Estimates, from a fitted model

Columns: ML-estimated atomic volume Ω [Å³]; ML-estimated formation enthalpy per atom [eV/atom]
Ge2ClSb2O10, 15.0 -1.55
intermetallic CsCo, 44 0.23
lanthanum lead chloride La5Pb3Cl, 31 -1.07
erbium rhenium boride Er2ReB6, 10.7 -0.69
intermetallic MnGaCu2, 13.2 -0.12
AgAsN4Te6O2F6, 20 -0.83
AlGe7, 22 -0.01
KLaRu2Se3, 23 -1.07
TbSiAu, 20 -0.84
C12Cl10FI3N2Zn, 23 -0.14
BaSb2Bi2O9, 14.4 -1.80
Mo2H10C3F4O5, 10.2 -1.17
ZnH8N3F6, 8.5 -1.27
CsErAs4O12, 15.5 -1.96
CeBa3C3ClO13, 15.3 -2.45
CeN0.98Cl0.02, 16.1 -1.78
AuCuB2O4, 9.6 -1.70
BaC4H2O4, 11.9 -1.17
CuH6C3N2OF4, 10.0 -0.82
intermetallic ScSn4, 24 -0.38
Cr3MgO12Zr, 15.1 -2.21
Cr4ZnK2H4S16, 21 -0.62
Br12MnSc7, 27 -1.73
K2Ni2Se3O12, 14.2 -1.22